Compound  Space group  System  Theory  Remark  Result
trigonal CsK2Sc(AsO4)2  P-3m1  (01-11) facet, from the bulk band edges  ML-DFT-r2SCAN  -  ionization energy 5.65 eV
orthorhombic Al(SeH)Se  Pca2_1  -  ML-DFT-r2SCAN  -  shear modulus 8.9 GPa
Er2Zr2O7  Fd-3m  -  ML-DD-r2SCANH  4f levels left out  estimated band gap 5.34 eV
rhombohedral ZnGaAsS  R3m  Te_As center, in the growth regime where the defect forms most readily  ML-r2SCAN with HSE06 band edges  further charges may be stable  formation energy with Fermi level in mid gap 0.79 eV